ordered Ta0.5Nb4.5TiSi0.5Ge7.5 (#121)
functional: ML-r2SCAN meta-GGA
interband ε2 (1.25 eV): 25.2

CaRhAl4Pt2 intermetallic (#123)
functional: ML-r2SCAN meta-GGA
interband ε2 (1.25 eV): 25.3

PdNiIr2 (Ama2)
functional: ML-r2SCAN meta-GGA
interband ε2 (1.25 eV): 63

La3HfMgPt3Rh2 (Fm-3m)
functional: ML-r2SCAN meta-GGA
interband ε2 (1.25 eV): 22.7

Y24Ti18Ga3P9Se16 (#166)
functional: ML-r2SCAN meta-GGA
interband ε2 (1.25 eV): 18.5

Zn7Co11Ni2Sb36 (zinc cobalt nickel antimonide) (#123)
functional: ML-r2SCAN meta-GGA
interband ε2 (1.25 eV): 29.5

CeZrBiSb (cerium zirconium bismuth antimonide) (#187)
functional: ML-r2SCAN+rVV10
interband ε2 (1.25 eV): 17.3

Sc6MnGa5 intermetallic (#71)
functional: ML-r2SCAN meta-GGA
interband ε2 (1.25 eV): 24.4

MgRh4Sn4 intermetallic (#137)
functional: ML-r2SCAN meta-GGA
interband ε2 (1.25 eV): 22.6

Y2MgS2 (yttrium magnesium sulfide) (#127)
functional: ML-r2SCAN meta-GGA
interband ε2 (1.25 eV): 15.4

ScHf2 intermetallic (#194)
functional: ML-r2SCAN meta-GGA
interband ε2 (1.25 eV): 26.6

ZrNiIn intermetallic (#190)
functional: ML-r2SCAN meta-GGA
interband ε2 (1.25 eV): 31.5

LaMg8Zn4 intermetallic (#139)
functional: ML-r2SCAN meta-GGA
interband ε2 (1.25 eV): 52.5

V3Ru intermetallic (#225)
functional: ML-r2SCAN meta-GGA
interband ε2 (1.25 eV): 47.7

Ba2ScC (barium scandium carbide) (#123)
functional: ML-r2SCAN meta-GGA
interband ε2 (1.25 eV): 12.0

Zr3GeBiTe2Se5 (#166)
functional: ML-r2SCAN+rVV10
interband ε2 (1.25 eV): 8.9